{"compound": "LiYCoWO6", "space_group": "P2_1, monoclinic", "method": "ML-r2SCAN+U shifted to the HSE06 gap", "ideal PCE at 0.5 μm absorber thickness (direct transitions only) [%]": 0.4}
{"compound": "CuZnAs2O7", "space_group": "P-1, triclinic", "method": "ML-r2SCAN shifted to the HSE06 gap", "ideal PCE at 0.5 μm absorber thickness (direct transitions only) [%]": 0.1}
{"compound": "InRh3S6", "space_group": "P4mm, tetragonal", "method": "ML-r2SCAN+rVV10 shifted to the HSE06 gap", "ideal PCE at 0.5 μm absorber thickness (direct transitions only) [%]": 22.9}
{"compound": "BaAc2NiO5", "space_group": "Immm, orthorhombic", "method": "ML-r2SCAN+U shifted to the HSE06 gap", "ideal PCE at 0.5 μm absorber thickness (direct transitions only) [%]": 0.0}
{"compound": "AgCuZrTe3", "space_group": "C2/m", "method": "ML-r2SCAN shifted to the HSE06 gap", "ideal PCE at 0.5 μm absorber thickness (direct transitions only) [%]": 16.2}
{"compound": "Ba7Cd17O24", "space_group": "Pm, monoclinic", "method": "ML-r2SCAN shifted to the HSE06 gap", "ideal PCE at 0.5 μm absorber thickness (direct transitions only) [%]": 16.1}
{"compound": "Hf2CoRhBi2", "space_group": "I-42d, tetragonal", "method": "ML-r2SCAN shifted to the HSE06 gap", "ideal PCE at 0.5 μm absorber thickness (direct transitions only) [%]": 26.0}
{"compound": "P6H12Au4C17N2Cl8", "space_group": "P-1, triclinic", "method": "ML-r2SCAN+rVV10 shifted to the HSE06 gap", "ideal PCE at 0.5 μm absorber thickness (direct transitions only) [%]": 0.7}
{"compound": "Mn12Fe2NiF30", "space_group": "C2/c, monoclinic", "method": "ML-r2SCAN+U shifted to the HSE06 gap", "ideal PCE at 0.5 μm absorber thickness (direct transitions only) [%]": 0.1}
{"compound": "K2InCuBr4", "space_group": "P2/m, monoclinic", "method": "ML-r2SCAN+rVV10 shifted to the HSE06 gap", "ideal PCE at 0.5 μm absorber thickness (direct transitions only) [%]": 1.2}
{"compound": "Rb2YScSe4", "space_group": "P2/m, monoclinic", "method": "ML-r2SCAN shifted to the HSE06 gap + SOC", "ideal PCE at 0.5 μm absorber thickness (direct transitions only) [%]": 6.1}
{"compound": "Rb2BaSiO4", "space_group": "C2/m", "method": "ML-r2SCAN shifted to the HSE06 gap", "ideal PCE at 0.5 μm absorber thickness (direct transitions only) [%]": 0.0}
{"compound": "Li4FeIrSe6", "space_group": "C2, monoclinic", "method": "ML-r2SCAN+U shifted to the HSE06 gap", "ideal PCE at 0.5 μm absorber thickness (direct transitions only) [%]": 22.5}
{"compound": "Li15Tc2I3O2F16", "space_group": "P2/c, monoclinic", "method": "ML-r2SCAN shifted to the HSE06 gap", "ideal PCE at 0.5 μm absorber thickness (direct transitions only) [%]": 0.5}
{"compound": "Ag5(VO4)Se", "space_group": "P4/nmm, tetragonal", "method": "ML-r2SCAN shifted to the HSE06 gap", "ideal PCE at 0.5 μm absorber thickness (direct transitions only) [%]": 20.3}
{"compound": "TlPbCoCl4", "space_group": "I-4, tetragonal", "method": "ML-r2SCAN+U+rVV10 shifted to the HSE06 gap", "ideal PCE at 0.5 μm absorber thickness (direct transitions only) [%]": 0.1}